Estimates from a network trained on simulations for possibly hypothetical materials (not first-principles results):

## RbGeI3 (R3m)
ML-r2SCAN+rVV10 shifted to the HSE06 gap results
refractive index at long wavelengths: 2.6

## Cs₃K₃Pa₂OF₁₄ (#26)
ML-r2SCAN shifted to the HSE06 gap results
refractive index at long wavelengths: 1.49

## Li₄MoO₂N₂ (#2)
ML-r2SCAN shifted to the HSE06 gap results
refractive index at long wavelengths: 2.1

## FrLiBaCl₄ (#11)
ML-r2SCAN+rVV10 shifted to the HSE06 gap results
refractive index at long wavelengths: 1.7

## Zn₂RhSbS₆ (#158)
ML-r2SCAN shifted to the HSE06 gap results
refractive index at long wavelengths: 3.1

## K₃Np₃ZrS₈ (#166)
ML-r2SCAN+rVV10 shifted to the HSE06 gap results
refractive index at long wavelengths: 2.6

## C₁₀H₁₀NiCl₅P₂ (#1)
ML-r2SCAN+rVV10 shifted to the HSE06 gap results
refractive index at long wavelengths: 1.8

## SiMo₂Cl₁₂ (#162)
ML-r2SCAN+U+rVV10 shifted to the HSE06 gap results
refractive index at long wavelengths: 2.1

## C₁₂H₁₁NO₂S₂ (#2)
ML-r2SCAN+rVV10 shifted to the HSE06 gap results
refractive index at long wavelengths: 1.9

## La₂NbVAg₂O₉ (#9)
ML-r2SCAN shifted to the HSE06 gap results
refractive index at long wavelengths: 2.1

## FrAgZn2O3 (P42/mnm)
ML-r2SCAN shifted to the HSE06 gap results
refractive index at long wavelengths: 2.0

## Pb3S2Cl2 (C2/m)
ML-r2SCAN+rVV10 shifted to the HSE06 gap results
refractive index at long wavelengths: 2.6

## SnGe2Br6 (P-3m1)
ML-r2SCAN+rVV10 shifted to the HSE06 gap results
refractive index at long wavelengths: 2.4

## Rb₂GeSbS₄I (#4)
ML-r2SCAN+rVV10 shifted to the HSE06 gap results
refractive index at long wavelengths: 2.2

## C₃H₉N₉O₂ (#4)
ML-r2SCAN+rVV10 shifted to the HSE06 gap results
refractive index at long wavelengths: 1.7

## MgTiCuO₄ (#61)
ML-r2SCAN+U shifted to the HSE06 gap results
refractive index at long wavelengths: 2.1

## Li2Ag2TiTe4 (I-42m)
ML-r2SCAN shifted to the HSE06 gap results
refractive index at long wavelengths: 2.7

## Ba₄H₇AsO₂Se₂ (#43)
ML-r2SCAN+rVV10 shifted to the HSE06 gap results
refractive index at long wavelengths: 2.1

## MgZn2TeO6 (P21/c)
ML-r2SCAN+U shifted to the HSE06 gap results
refractive index at long wavelengths: 1.9

## Ba6Mg2SbAs3I4 (R-3m)
ML-r2SCAN+rVV10 shifted to the HSE06 gap results
refractive index at long wavelengths: 2.5

## LaScO3 (Ia-3)
ML-r2SCAN shifted to the HSE06 gap results
refractive index at long wavelengths: 2.0

## CdIn₄S₇ (#31)
ML-r2SCAN+rVV10 shifted to the HSE06 gap results
refractive index at long wavelengths: 2.3

## C₁₀H₁₁PO₂S (#2)
ML-r2SCAN+rVV10 shifted to the HSE06 gap results
refractive index at long wavelengths: 1.8

## K₄Fe₄(VO₄)₅ (#71)
ML-r2SCAN+U shifted to the HSE06 gap results
refractive index at long wavelengths: 2.0